Estimates, from a fitted model

# ML-estimated Debye temperature θ_D [K]; ML-estimated mean atomic volume [Å³]; ML-estimated highest zone-center phonon frequency [cm^-1]; ML-estimated enthalpy of formation ΔH_f [eV/atom]; ML-estimated melting temperature T_m [K]
BiS: 170 26.7 248 -0.30 959
Ho6W6C: 220 21.2 425 -0.08 1857
P3Pt7: 200 15.00 391 -0.42 1362
Lu0.47Sc0.53MnSi: 390 16.74 368 -0.65 1723
TiZnAs2Pd2: 260 16.19 278 -0.62 1249
Ti0.8244Sc0.0916Nb0.168In0.916: 330 19.40 291 -0.30 1550
Mn2Sb0.92Ge0.08: 250 17.57 244 -0.11 1183
cubic YRu4As12 (Im-3, no. 204): 360 17.93 304 -0.47 1506